Machine-learning estimates, not calculations

surrogate HSE06 gives the Nb_Hf-F_i complex in monoclinic HfO2 a neutral-state association energy of 2.83 eV.